Surrogate-model predictions

Compound  Symmetry  System  Functional  Remark  Result
rutile TiO2  -  Ca at a site normally held by Ti in the first coordination shell of a single C interstitial  surrogate HSE06  shallow levels aren't counted  CBM-referenced depth of ε(0/-1) 0.99 eV
monoclinic ZrO2  P21/c  nearest-neighbor pair of substitutional Sc on the Zr sublattice and Lu on the Zr site  estimated HSE06  shallow levels aren't counted  transition level below conduction band (0/-2) 4.08 eV